Crystal  Space group  Functional  λ × ρ0 [×10⁻¹⁶ Ω m²]
Zr3Rh2  P-3m1  ML-r2SCAN  13.1
MgNi2Pd intermetallic  P4/mmm, No. 123  ML-r2SCAN  9.6
CuSnGePd  Pmc2_1, No. 26  ML-r2SCAN  12.2
La3Si5 (lanthanum silicide)  Fdd2, No. 43  ML-r2SCAN  34.4